ML estimates for materials that may not exist.

ML-r²SCAN run on ScAl6Sn16Pd2 [P4/nbm] finished: magnetic moment per atom = 0.000 μB/atom
ML-PBEsol+U run on CaNi2V2O8 [R-3] finished: I_IR of the strongest band = 4935 km/mol
ML-r²SCAN run on AlSnO(BO3) [C2/c] finished: n-type DOS effective mass = 1.91 m_e
ML-r²SCAN run on Hf4GaSc3 [P63/mmc] finished: energy of the lowest plasmon mode = 15.2 eV
ML-r²SCAN run on TaNi2B2 [I4/mmm] finished: intensity reflection coefficient at 650 nm = 56.8 %
ML-r²SCAN run on Ta2ScAg3 [P4/mmm] finished: interband imaginary permittivity ε″ at 1.25 eV = 24.2
ML-r²SCAN run on Na2CdBr4 [Pbam] finished: highest zone-center longitudinal optical phonon frequency = 206 cm-1
ML-r2SCAN shifted to the HSE06 gap run on Sr2NpPuO6 [P21/c] finished: photon energy at which the direct absorption coefficient reaches 10 μm⁻¹ = 2.65 eV
ML-r2SCAN + spin-orbit coupling run on BeV4As2O14 [P21] finished: E_g (r2SCAN+SOC) = 2.60 eV
ML-r²SCAN run on Sc5Ti12Fe5CoIr [P21/c] finished: largest sphere-integrated spin magnetisation = 1.47 μB
ML-r²SCAN run on barium metatantalate [Pmn21] finished: maximum shear piezoelectric charge constant = 27.3 pC/N
ML-r²SCAN run on rubidium iodate [R3m], (11-20) facet finished: mean of the two principal surface stresses (tension positive) = 0.04 N/m